These calculated values have been blurred a little, so none is exact.

As for interstitial hydrogen (H_i) diffusion in zinc-blende AlAs (+1 charge state), the E_mig for 3D diffusion with approximate DFT (r2SCAN) comes out at about 0.04 eV.
As for interstitial argon (Ar_i) diffusion in wurtzite BeO (neutral), the E_mig for 3D diffusion with approximate hybrid DFT (HSE06) comes out at about 1.40 eV.
The table lists the approximate DFT (r2SCAN) migration barrier in the (0 0 1) plane for interstitial aluminum (Al_i) diffusion in tetragonal SnO (+3 charge state) (remark: The lowest form's or the saddle's largest moves, in the smaller cell and then in HSE06, add up to over 0.8 Å, so HSE06's value is less sure) as about 1.96 eV.
Property: E_mig for 3D diffusion; system: interstitial carbon (C_i) diffusion in fcc Ag; approximate DFT (r2SCAN) value: 0.43 eV.
